Properties predicted by machine learning

Q: What does ML-DFT-r2SCAN give for a crystalline Hf/a-HfSiO4 gate stack (remark: a learned potential made the glass; this method failed a lab check)?
A: The effective work function is 3.88 eV.